Machine-learning estimates, not calculations

beta-gallia, nickel-sulfur pair (Ni_i–S_O) by ML-estimated HSE06 (remark: shallow levels aren't counted) => transition level above valence band (+2/+1) 2.53 eV